Surrogate-model predictions

| formula | functional | remark | result |
|---|---|---|---|
| SiGe(110) [F-43m] on top of Y2O3(110) [Ia-3] | ML-estimated r2SCAN+rVV10 | - | separation work 1.96 J m-2 |
| Fm-3m Yb(111) on P63/mmc Zr(10-11) | ML-estimated r2SCAN+rVV10 | - | separation work 2.08 J m-2 |
| P-3m1 Ba3MgNb2O9(10-12) on Pm-3m UO3(100) | ML-estimated r2SCAN+rVV10 | - | separation work 1.68 J m-2 |
| P4/mcc NbTe4(111) on Fm-3m Pb(111) | ML-estimated r2SCAN+rVV10 | - | separation work 0.72 J m-2 |
| Fd-3m MgCu2(110) on Pn-3m Ag2O(110) | ML-estimated r2SCAN+rVV10 | this method failed a lab check: work of separation | separation work 3.01 J m-2 |
| Li(110) [Im-3m] on top of TaSi2(0001) [P6422] | ML-estimated r2SCAN+rVV10 | - | separation work 2.05 J m-2 |
| PtAl(110) [P213] on top of Cu(110) [Fm-3m] | ML-estimated r2SCAN+rVV10 | - | separation work 3.37 J m-2 |
| film of Sc(0001) on NaTaO3(001) | ML-estimated r2SCAN+rVV10 | this method failed a lab check: a work of adhesion's change between two substrates | ideal work of separation (W_sep) 2.49 J m-2 |
| Fm-3m CoSi2(110) on Cmcm TiSi2(021) | ML-estimated r2SCAN+rVV10 | - | separation work 3.03 J m-2 |
| GaSb(111)A [F-43m] on top of TlAgTe(001) [Pnma] | ML-estimated r2SCAN+rVV10 | - | separation work 0.65 J m-2 |
| Nb(110) [Im-3m] on top of ZnSiN2(010) [Pna21] | ML-estimated r2SCAN+rVV10 | this method failed a lab check: work of separation | separation work 3.05 J m-2 |
| Mo2N(001) [I41/amd] on top of VB(111) [Cmcm] | ML-estimated r2SCAN+rVV10 | - | separation work 4.2 J m-2 |